Surrogate-model predictions

diamond cubic Si (space group Fd-3m), interstitial Li next to interstitial Mn
functional: ML-predicted HSE06
complex binding energy (positive if bound) for (Liᵢ-Mnᵢ)• formed from Liᵢ• + Mnᵢ×: 0.3 eV